BaSi7P10 (P1), Gd_Ba defect
functional: ML-r2SCAN with HSE06 band edges
remark: further charges may be stable; 4f levels left out
(0/+) thermodynamic transition level above the valence band edge: 1.28 eV

CaLa2Se6 (P2/m), V_Ca defect
functional: ML-r2SCAN with HSE06 band edges
remark: further charges may be stable
(0/+) thermodynamic transition level above the valence band edge: 0.06 eV

Ca23Zr4VO32 (Cmmm), Te_O defect
functional: ML-r2SCAN with HSE06 band edges
remark: further charges may be stable
(0/+) thermodynamic transition level above the valence band edge: 0.65 eV

GaAs (F-43m), Ga_i defect
functional: ML-DFT-HSE06
remark: further charges may be stable
(0/+) thermodynamic transition level above the valence band edge: 1.40 eV

BaGd2Si3O10 (P21/m), N on O's site
functional: ML-r2SCAN with HSE06 band edges
remark: further charges may be stable
(0/+) thermodynamic transition level above the valence band edge: 1.20 eV

Ag2HfF6 (P-62m), Se_F defect
functional: ML-r2SCAN with HSE06 band edges
remark: further charges may be stable
(0/+) thermodynamic transition level above the valence band edge: 1.62 eV

La2Fe2Sn2Mo3O17 (Cmcm), N_O defect
functional: ML-r2SCAN with HSE06 band edges
remark: further charges may be stable
(0/+) thermodynamic transition level above the valence band edge: 0.45 eV

Ba3BiAs (Cmcm), As on Bi's site
functional: ML-DFT-HSE06
remark: further charges may be stable
(0/+) thermodynamic transition level above the valence band edge: 0.01 eV

BaAgScS3 (Cmcm), Ba_Ag defect
functional: ML-DFT-HSE06
remark: further charges may be stable
(0/+) thermodynamic transition level above the valence band edge: 2.07 eV

CdInPS (R3m), Sn on In's site
functional: ML-DFT-HSE06
remark: further charges may be stable
(0/+) thermodynamic transition level above the valence band edge: 1.57 eV

BaPt2P3 (P21/c), S_P defect
functional: ML-DFT-HSE06
remark: further charges may be stable
(0/+) thermodynamic transition level above the valence band edge: 0.44 eV

Ag2MgTiS4 (I-4), Nb on Ti's site
functional: ML-DFT-HSE06
remark: further charges may be stable
(0/+) thermodynamic transition level above the valence band edge: 1.54 eV

HgBeS2 (Pna21), La_Hg defect
functional: ML-r2SCAN with HSE06 band edges
remark: further charges may be stable
(0/+) thermodynamic transition level above the valence band edge: 2.46 eV

Nb2O5 (C2/m), Ti_Nb defect
functional: ML-r2SCAN with HSE06 band edges
remark: further charges may be stable
(0/+) thermodynamic transition level above the valence band edge: 0.96 eV

NaCa2LaF8 (I-4), Sr_Na defect
functional: ML-DFT-HSE06
remark: further charges may be stable
(0/+) thermodynamic transition level above the valence band edge: 8.15 eV

SiSe2 (Ibam), I on Se's site
functional: ML-DD-RSH-CAM
remark: further charges may be stable
(0/+) thermodynamic transition level above the valence band edge: 2.11 eV